Machine-learning estimates for known or invented materials (not simulated directly)

Calculations on Ga3AsO7 in P-1 (300 K) with ML-r2SCAN meta-GGA yield an isotopically pure lattice thermal conductivity of 9 W/(m K). With ML-r2SCAN+rVV10, we obtain for a single O ↔ Zn site swap in zinc oxide in P63mc (charge: 0) an energy to exchange two nearby atoms of 9.6 eV. Calculations on ZnMg23P4As4N8 in Amm2 with ML-DD-r2SCANH with spin-orbit coupling yield an estimated band gap of 2.3 eV. With ML-r2SCAN meta-GGA, we obtain for AlPt2Ge3 in Cm an energy of formation of -0.4 eV/atom. Calculations on O vacancy in Sr4AlTaO8 in P21/c (in the growth that favours it most) with ML-r2SCAN with HSE06 band edges (remark: further charges may be stable) yield a formation energy with Fermi level in mid gap of -0.7 eV. With ML-r2SCAN+rVV10, we obtain for Cs2Ta5Sb3 in P-3m1 an energy of formation of -0.2 eV/atom. With ML-r2SCAN+rVV10 with HSE06 band edges, we obtain for Li at the Mg position in SnMgCuTlTe4 in I-4 (Δμ at the growth limit of lowest defect ΔHf) (remark: further charges may be stable) a formation energy with Fermi level in mid gap of -0.1 eV. Calculations on GaAu4Cu4Mn5 in Cmmm with ML-r2SCAN meta-GGA yield a shear modulus of 40 GPa. With ML-r2SCAN meta-GGA, we obtain for a single Hf ↔ C site swap in Nb4Hf2C3As3 in C2/c (charge: 0) an energy to exchange two nearby atoms of 7.7 eV. Calculations on the (10-1) surface of BaPdPtBi2 in P21/m with ML-r2SCAN+rVV10 yield a work function of 3.6 eV. With ML-r2SCAN+U, we obtain for Fe2Ni3Ca6O12 in P-1 a bulk modulus of 139 GPa. With ML-HSE06+SOC, we obtain for the GaAs/Ga0.375Al0.625As interface (substrate: GaAs(110)) (remark: this method failed a lab check) an electron barrier from the first layer into the second of 0.3 eV. Calculations on amorphous Pb0.91Ti0.09O1.09 with ML-r2SCAN meta-GGA (remark: a learned potential made the glass) yield a static dielectric constant of 20. With ML-r2SCAN+U+rVV10 and HSE06, we obtain for WCrTi6Mg6O22 in P-1 an electronic permittivity of 4.7. With ML-r2SCAN meta-GGA, we obtain for the (101) surface of RbZnCd3 in Cmcm a surface energy of 0.4 J/m2. Calculations on a film of NdMg2 (100) (Fd-3m) on YCuO2 (10-10) (P63/mmc) with ML-r2SCAN+rVV10 with HSE06 band edges (remark: this method failed a lab check; 4f levels left out) yield an electron barrier of 1.1 eV.